# Neural-network predictions for materials that may not exist (not first-principles results)

Calculations on Zn3Co8Si6Ni4 (Amm2) with ML-r2SCAN meta-GGA yield an interband ε2 (2 eV) of 18.2.